Learned estimates of DFT results for possibly hypothetical materials:

Ba4SrIr3O12 (Im-3m) was studied in ML-DFT (r2SCAN), where its T$_{MFA}$ equals 388 K.
CoO$_{6}$SeW (P2$_{1}$2$_{1}$2) was studied in ML-r2SCAN+U+rVV10, where its T$_{MFA}$ equals 31 K.